Estimated by a model fitted to DFT

crystal  space group  system  method  remark  result
o-HfO2  Pca2_1, No. 29  Se–Ni complex (Se_O–Ni_i)  ML-HSE06  shallow levels aren't counted  transition level below conduction band (+4/+2) 4.68 eV
h-BN  P63/mmc  Ba on B's site next to interstitial Cl  ML-HSE06  shallow levels aren't counted  transition level below conduction band (+2/+1) 5.05 eV